Calculated results with some random noise added

At the approximate HSE06 level, the Ca_Ga-Fe_Ga pair in beta-Ga2O3 (C2/m) shows a fixed-charge binding energy (q = +1) of 0.33 eV.

According to approximate HSE06, the P-on-Si substitution and a single Au atom replacing Si side by side in silicon has a binding energy (positive if they attract) (Au_Si(0) + P_Si(+1) → Au_Si–P_Si(+1)) of 0.36 eV.

At the approximate HSE06 level, the nearest-neighbour pair of N substituting for O and one Ti atom in place of a host Hf atom in ferroelectric orthorhombic HfO2 shows a Fermi-level-dependent binding energy at mid-gap of 0.16 eV.